Surrogate-model predictions

zinc-blende GaAs, complex of O replacing an As atom and interstitial Cu by ML-HSE06 → complex binding energy, O_As(-1) + Cu_i(+1) → O_As–Cu_i(0) 1.06 eV
wurtzite BeO, first-neighbour pair formed by Na substituting for Be and Ti on the Be sublattice by estimated HSE06 → energy released by the reaction Na_Be(-1) + Ti_Be(-2) → Na_Be–Ti_Be(-3) -0.69 eV
Hf0.5Zr0.5O2 in hafnia's polar orthorhombic form, with Hf and Zr in alternate (001) planes, nearest-neighbour pair of an interstitial F atom and C on the Zr sublattice by estimated HSE06 → neutral binding energy 1.11 eV
wurtzite AlN, single As atom replacing N as a nearest neighbour of one Ca atom in place of a host Al atom by surrogate HSE06 → association energy for As_N(+2) + Ca_Al(0) → As_N–Ca_Al(+2) 1.99 eV